Estimates for ideal, clean interfaces

formula  theory  remark  work of separation [J/m²]
Pd₇Se₄(110)/ZnCN₂(110)  ML-predicted r2SCAN+rVV10  this method failed a lab check: work of separation  0.73
Fm-3m TiN(100) on I-42d AgAlSe2(101)  ML-predicted r2SCAN+rVV10  this method failed a lab check: work of separation  1
Cu(100)/Cu₂HgSiTe₄(110)  ML-predicted r2SCAN+rVV10  this method failed a lab check: work of separation  1.51
GeAsSe(001)/Sr₃BiN(100)  ML-predicted r2SCAN+rVV10  -  1.11
Pm-3m LaMg(110) on Pm-3m ScPd3(111)  ML-predicted r2SCAN+rVV10  -  2.78
I4/mmm Ca4As2O(101) on Pnnm CaCl2(100)  ML-predicted r2SCAN+rVV10  -  0.58
Pm-3m TiIr3(111) on P42/mnm MoO2(101)  ML-predicted r2SCAN+rVV10  -  3.45
interface between Re(0001) and YTaO₄(010) (M′-fergusonite type)  ML-predicted r2SCAN+rVV10  this method failed a lab check: a work of adhesion's change between two substrates  0.83
CoSi(110)/Pd(110)  ML-predicted r2SCAN+rVV10  -  4
Rh(111) on ScN(001) (rock salt structure)  ML-predicted r2SCAN+rVV10  this method failed its lab check  2.46
Nb₅N₆(0001)/MgTiO₃(0001)  ML-predicted r2SCAN+rVV10  this method failed a lab check: work of separation  3.33
Pt₃Si(101̄)/HfSi(001)  ML-predicted r2SCAN+rVV10  -  3.75
Zr(0001)/AuSn(0001)  ML-predicted r2SCAN+rVV10  -  3.17
interface between Zn(0001) and B-terminated ZrB₂(0001) (aluminium diboride type)  ML-predicted r2SCAN+rVV10  this method has passed no lab check, and failed one on pairs that react  2.57
MoB₂(101̄1)/HfTe₅(021)  ML-predicted r2SCAN+rVV10  -  1.95
interface between Zr(0001) and VC(110) (rock salt type)  ML-predicted r2SCAN+rVV10  this method has passed no lab check, and failed one on pairs that react  5.7
P63/mmc Re(0001) on Pm-3m SrTl(110)  ML-predicted r2SCAN+rVV10  -  2.33
Pm-3m LaPb3(100) on R-3c AlF3(01-12)  ML-predicted r2SCAN+rVV10  this method failed a lab check: work of separation  0.75
TaSi₂(101̄0)/Sc₂C(011̄1)  ML-predicted r2SCAN+rVV10  -  3.09
LaLuO₃(100)/ZnGa₂O₄(110)  ML-predicted r2SCAN+rVV10  -  2.52
Na(110)/BeS(100)  ML-predicted r2SCAN+rVV10  this method failed a lab check: work of separation  0.87
Er(0001)/CoGe(001)  ML-predicted r2SCAN+rVV10  -  4.11
Ti₂InN(0001)/Cu₂HgSiS₄(010)  ML-predicted r2SCAN+rVV10  this method failed a lab check: work of separation  3.18
SiSe₂(010)/AlGaAs₂(100) [zincblende (110)]  ML-predicted r2SCAN+rVV10  -  0.2
Cu(110)/WSi₂(001)  ML-predicted r2SCAN+rVV10  -  3.28
CuZn(110) on C(0001) (graphite structure)  ML-predicted r2SCAN+rVV10  this method failed its lab check  0.36
Pnma Sb2S3(100) on Pnma LaGaO3(100)  ML-predicted r2SCAN+rVV10  -  0.46
Ag(110)/AgGaTe₂(110)  ML-predicted r2SCAN+rVV10  this method failed a lab check: work of separation  0.99
rhombohedral InSe(0001)/K₂PdCl₄(100)  ML-predicted r2SCAN+rVV10  -  0.14
P63/mmc CrSb(0001) on P63/mmc InSe(0001)  ML-predicted r2SCAN+rVV10  this method failed a lab check: work of separation  1.67
Cu₂GeTe₃(010)/Re(0001)  ML-predicted r2SCAN+rVV10  -  2.21
MnF₂(100)/MgSiN₂(100)  ML-predicted r2SCAN+rVV10  -  1.87